ML estimates for real and hypothetical materials

[ML-r2SCAN+rVV10 shifted to the HSE06 gap] triclinic RbGa4Te6Se4O [P-1]: photon energy at which the direct absorption coefficient reaches 1 μm⁻¹ = 1.48 eV
[ML-r²SCAN] tetragonal LaAg6Si2 [P4/mmm]: −ε′/ε″ (633 nm) = 0.40
[ML-r2SCAN+rVV10] orthorhombic Al12NiPt3Au2 [Cmmm]: bulk resistivity × electron mean free path = 11.4 ×10⁻¹⁶ Ω m²
[ML-r²SCAN] tetragonal Zn4Ga3Sn9Pd8Au12 [I-42d]: ωp,min = 4.10 eV
[ML-r²SCAN] monoclinic Bi2CuTiO6 [P2_1/c]: m*_DOS (electrons) = 6.5 m0
[ML-r²SCAN] rhombohedral YMnRuGe2 [R-3]: largest local spin moment inside an integration sphere = 3.46 Bohr magnetons
[ML-r2SCAN+rVV10 with HSE06 band edges] orthorhombic CaGa2Se4 [Fddd], substitutional Si impurity at the Ga site (remark: further charges may be stable): donor ionization energy (+1/0) = 0.56 eV
[ML-r2SCAN+rVV10] Ca5Sn2Te2 [Cmce], neutral Sn vacancy: change in total cell magnetization due to one vacancy = 0.001 Bohr magnetons
[ML-r2SCAN+SOC] hexagonal ZnIn2Ga2O7 [P6_3mc]: conduction-electron spin splitting = 0.0 meV
[ML-r²SCAN] orthorhombic Ca2ZnPuS5 [Cmc2_1]: IIR of the strongest band = 752 km/mol
[ML-r²SCAN] rhombohedral Li3Ag5F8 [R-3m]: electron m* (∥ c) = 0.56 m0
[ML-r²SCAN] HoTmBi4O8F2 [P4/mmm], at 300 K: phonon thermal conductivity parallel to c = 1.49 W m⁻¹ K⁻¹
[ML-r²SCAN] Nb3TaN4 [R-3m]: Poisson ratio = 0.275
[ML-r²SCAN] rhombohedral Na2Sb2Cl9F3 [R-3]: conduction-band effective mass parallel to the ab plane = 0.93 m0
[ML-r²SCAN] orthorhombic Mn3CuNiTe3 [Pmmn]: Im ε_inter at ħω = 1.25 eV = 9.9
[ML-r²SCAN] Sc2O(SO4) [C2/m]: Fröhlich α (electrons) = 4.8